Estimates, from a fitted model

Columns: ML-estimated mean atomic volume [Å³ per atom]; ML-estimated Debye temperature [K]
monoclinic K$_8$VSnP$_5$ [C2/c] | 30 220
ScBN$_2$ | 10.1 680
EuGa$_4$Au | 19.9 230
FeC$_4$Hg$_2$Cl$_2$O$_4$ | 20 180
Sr2Co(SO3)3 | 14.0 350
N$_2$O$_{14}$SSi$_2$Te$_2$ | 14.2 310
PClO | 23 200
LaMn3.54Al8Ag0.46 | 16.3 450
Br$_2$H$_{12}$O$_6$PdS$_3$ | 12.1 230
Pd$_2$SnGa$_2$ | 17.4 250
Ni5AgHC | 10.1 350
Ce$_3$Pt | 29 140
Li$_3$YbFe$_2$O$_6$ | 9.9 500
TiMnSi | 13.7 560
KCoN3O6 | 13.1 290
Sr2ScWPO3 | 16.3 340
KH2ClO5 | 12.6 280
tetragonal CaLa$_2$EuSe$_5$ [I4/mcm] | 27 220
GaSr$_6$BrO$_7$ | 17.7 370
FeSnPd [F-43m] | 17.3 250
RbSi$_5$ | 21 430
Ni$_2$P$_2$H$_9$C$_6$ | 10.3 320
orthorhombic GeTiZn [Pnma] | 15.7 430
HfNa$_6$MoO$_8$ | 12.3 430
SFeSi | 13.4 660
tetragonal AsMoOPr [P4/nmm] | 18.2 290
monoclinic K$_3$O$_{12}$S$_3$Sc [Cc] | 14.8 370
AlAuN$_2$ | 11.3 430
Pr$_3$Co$_3$P$_9$Ir$_2$O$_{21}$ | 13.7 390
Na6PdSe5 | 24 210
RbPFeSe$_4$ | 28 160
Mg$_{0.94}$Pd$_{0.06}$PtSi | 16.1 300